Estimated by a model fitted to DFT

## monoclinic HfO2 (space group P21/c), complex of a Fe atom occupying a Hf site and Lu on the Hf site
ML-HSE06 results
charge-conserving binding energy for Fe_Hf(-1) + Lu_Hf(-1) → Fe_Hf–Lu_Hf(-2): -0.14 eV

## 3C-SiC, interstitial Co atom carrying total charge 0
surrogate r2SCAN results
kinetic barrier to long-range diffusion: 1.66 eV